Machine-learning estimates for possibly hypothetical materials

ML-HSE06 run on copper scandium tin sulfide Cu2Sc2SnS6 (space group P-31m) finished: high-frequency dielectric constant ε∞ = 8.2
ML-r2SCAN and r2SCAN+rVV10 run on CaSeO4·2H2O (space group C2/c) finished: high-frequency dielectric constant ε∞ = 2.53
ML-r2SCAN and r2SCAN+rVV10 run on Sr3BiAs (space group Pmmn) finished: high-frequency dielectric constant ε∞ = 8.7
ML-r²SCAN run on cesium dysprosium sulfide CsDy5S8 (space group C2/m) finished: high-frequency dielectric constant ε∞ (r2SCAN) = 5.13
ML-r2SCAN+U+rVV10 and HSE06 run on WCl4 (space group P-1) finished: high-frequency dielectric constant ε∞ = 4.12
ML-r²SCAN run on Li4Al3Si3S12Cl (space group P-43n) finished: high-frequency dielectric constant ε∞ = 3.74
ML-PBEsol+U run on Na5NiO4 (space group Pbca) finished: high-frequency dielectric constant ε∞ = 3.53
ML-r2SCAN and r2SCAN+rVV10 run on Zn(NH3)GeO3 (space group Pna21) finished: high-frequency dielectric constant ε∞ = 2.80